# Estimates from a network trained on simulations

Calculations on Cu2Ge2N2SrTh (#164) with ML-r²SCAN yield a resistivity–mean free path product along the best axis of 18.1 ×10⁻¹⁶ Ω m².

With ML-r²SCAN, we obtain for CoIrMo2 (#25) a resistivity–mean free path product along the best axis of 7.7 ×10⁻¹⁶ Ω m².

Calculations on CuLaNiP2 (#123) with ML-r²SCAN yield a resistivity–mean free path product along the best axis of 14.4 ×10⁻¹⁶ Ω m².

With ML-r²SCAN, we obtain for Al5Zn3 (#2) a resistivity–mean free path product along the best axis of 6.48 ×10⁻¹⁶ Ω m².

Calculations on RhIr3GaGe3 (Pm) with ML-r²SCAN yield a resistivity–mean free path product along the best axis of 8.8 ×10⁻¹⁶ Ω m².

With ML-r²SCAN, we obtain for Cr4PdV5 (#123) a resistivity–mean free path product along the best axis of 9.0 ×10⁻¹⁶ Ω m².

With ML-r²SCAN, we obtain for AgAl3Ni2 (#123) a resistivity–mean free path product along the best axis of 9.2 ×10⁻¹⁶ Ω m².

With ML-r²SCAN, we obtain for SrCa12Y2Al9 (R3m) a resistivity–mean free path product along the best axis of 43.7 ×10⁻¹⁶ Ω m².

Calculations on Au2Sr6Ca3 (Immm) with ML-r²SCAN yield a resistivity–mean free path product along the best axis of 27.6 ×10⁻¹⁶ Ω m².

Calculations on Al3SiSrY (#55) with ML-r²SCAN yield a resistivity–mean free path product along the best axis of 18.8 ×10⁻¹⁶ Ω m².

Calculations on Co3Ni17Si3W (#123) with ML-r²SCAN yield a resistivity–mean free path product along the best axis of 15.8 ×10⁻¹⁶ Ω m².

Calculations on NPd (#59) with ML-r²SCAN yield a resistivity–mean free path product along the best axis of 8.4 ×10⁻¹⁶ Ω m².

Calculations on C3Sb3Sc2Ti4 (#15) with ML-r²SCAN yield a resistivity–mean free path product along the best axis of 13.3 ×10⁻¹⁶ Ω m².

With ML-r²SCAN, we obtain for Bi4EuNi6Te10Zr12 (#123) a resistivity–mean free path product along the best axis of 25.0 ×10⁻¹⁶ Ω m².

Calculations on Au15Ca2In2 (#166) with ML-r²SCAN yield a resistivity–mean free path product along the best axis of 15.9 ×10⁻¹⁶ Ω m².

With ML-r²SCAN, we obtain for Al4In8Pd5Pt15 (#157) a resistivity–mean free path product along the best axis of 14.2 ×10⁻¹⁶ Ω m².

With ML-r²SCAN, we obtain for C2Ge2ScTi3 (#156) a resistivity–mean free path product along the best axis of 13.5 ×10⁻¹⁶ Ω m².

With ML-r²SCAN, we obtain for AlPt2Rh4Sn (#123) a resistivity–mean free path product along the best axis of 9.6 ×10⁻¹⁶ Ω m².

With ML-r²SCAN, we obtain for ScF2Pd4Zn (R-3m) a resistivity–mean free path product along the best axis of 13.2 ×10⁻¹⁶ Ω m².

With ML-r²SCAN, we obtain for Co4Pt3Ti (#139) a resistivity–mean free path product along the best axis of 11.1 ×10⁻¹⁶ Ω m².

With ML-r²SCAN, we obtain for YAu4Ga2 (Cmmm) a resistivity–mean free path product along the best axis of 11.3 ×10⁻¹⁶ Ω m².

Calculations on CoMnP2Sr (#10) with ML-r²SCAN yield a resistivity–mean free path product along the best axis of 24.4 ×10⁻¹⁶ Ω m².

Calculations on Ge2Rh4Ti (#136) with ML-r²SCAN yield a resistivity–mean free path product along the best axis of 10.6 ×10⁻¹⁶ Ω m².

Calculations on As6Ca5Pd5Y (#38) with ML-r²SCAN yield a resistivity–mean free path product along the best axis of 19.1 ×10⁻¹⁶ Ω m².